Machine-learning estimates, not calculations

crystal; theory; remark; work per unit area to separate the interface into two free surfaces [J/m²]
trigonal Ti₃O(0001)/face-centered cubic Pd(100); ML-estimated r2SCAN+rVV10; -; 5.8
cubic Laves phase YRh₂(110)/orthorhombic Si₂N₂O(100); ML-estimated r2SCAN+rVV10; this method failed a lab check: work of separation; 3.3